- KPuP2S7 (P21/c), native plutonium interstitial: ML-r²SCAN with HSE06 band edges (remark: further charges may be stable) transition level above valence band (+1/0) 2.2 eV
- P2NiCoO6 (P21/c): ML-HSE predicted band gap 4.5 eV
- Pd(Bi) alloy at 900 K: ML-r²SCAN free energy of segregation to grain boundaries -0.4 eV
- MoIr8 (I4/mmm): ML-GGA-PBEsol resistivity at 300 K 11 μΩ cm